Approximate values: calculated results with some random noise added.

The approximate HSE data give the metastable transition level ε(+3/+2) measured from the VBM for C on O's site next to La on Zr's site in HfZrO4 (Pc, an ordered alloy) (remark: the host may rearrange around C_O–La_Zr(+3)) as 2.9 eV.
For the complex binding energy (neutral pair from neutral constituents, positive means attraction) for a pair made of Mg replacing Si and F replacing C in 4H-silicon carbide, the approximate HSE value is 5.40 eV.
The approximate r²SCAN functional places the change in the band discontinuities ΔE$_v$ and ΔE$_c$ (In$_{0.5}$Al$_{0.5}$P minus In$_{0.5}$Ga$_{0.5}$P) for H as an interstitial at the interface of In0.5Al0.5P on In0.5Ga0.5P(001) (1.55×10¹⁴ per cm²) at 0.0 eV.
Approximate r²SCAN single-vacancy formation energy for V$_{Ni}$-mediated Zn$_{Ni}$ diffusion in nickel (Fm$\bar{3}$m, fcc): about 1.82 eV.
Note on F interstitial migration in tungsten diselenide (P6$_3$/mmc, bulk 2H, charge state -1) (remark: r2SCAN's barrier changed by -0.10 eV from the smaller supercell to the larger, so it may not be converged in the cell's size): migration energy in the (0 0 1) plane with approximate HSE is about 1.2 eV.
Within the approximate r²SCAN approximation, the work per unit area to separate the interface without relaxation for Nb3Cu on amorphous Al2O3 (remark: a learned potential made the glass) takes the value 1.9 J/m^2.
Based on approximate HSE, the metastable transition level ε(−1/−2) measured down from the CBM for Na on Sr's site next to a vacancy of Sr in tetragonal SrTiO3 (I4/mcm) (remark: sensitive to the host's soft mode; the perfect host can distort, which the reference lacks) is estimated at about 2.3 eV.
